Properties predicted by machine learning for real and hypothetical materials (not simulated directly).

With ML-r2SCAN+U, we obtain for Ba2NiTeO6 (Fm-3m) (at 300 kelvin) a lattice contribution to thermal conductivity in the isotopically pure limit of 6 W/(m K).
Calculations on ordered Al0.75In0.25GaTe3 (P2_1) (at 300 kelvin) with ML-r2SCAN+rVV10 yield a lattice contribution to thermal conductivity in the isotopically pure limit of 2.1 W/(m K).